formula & symmetry & theory & predicted energy band gap [eV] \\
\hline
Ru2TaAl & P42/mmc & ML-r²SCAN & 0.00 \\